| Crystal | Method | Remark | Energy of formation [eV/atom] |
|---|---|---|---|
| a-As65S35 (at.%) | ML-r2SCAN+rVV10 | a learned potential made the glass | 0.02 |